# Estimates from a network trained on simulations for materials that may not exist (not calculations)

We ran ML-DD-RSH-CAM with spin-orbit coupling on C14H14Zr (R-3) and found that its predicted band gap is 5.0 eV.
We ran ML-HSE06 hybrid DFT on triclinic NaBaAl3N4 (P-1) and found that its predicted band gap is 3.5 eV.